# Surrogate-model predictions for materials that may not exist

At the ML-r²SCAN+rVV10 level, non-crystalline Se$_{68}$P$_{19}$Bi$_{13}$ (remark: a learned potential made the glass) shows an E$_{form}$ of -0.1 eV per atom. At the ML-r²SCAN+rVV10 with HSE06 band edges level, monolayer GaSe on Ta2Se (remark: this method failed a lab check) shows a Schottky barrier height for electrons of 0.5 eV. At the ML-r²SCAN+rVV10 level, Ba$_5$GeSb$_2$ (Pnma) shows a ΔH$_f$ of -1.1 eV per atom. At the ML-r²SCAN+rVV10 level, thallium (0001) on a paratellurite-structured tellurium dioxide (100) substrate (remark: this method failed a lab check) shows an ideal work of separation (W$_{sep}$) of 0.4 J/m^2.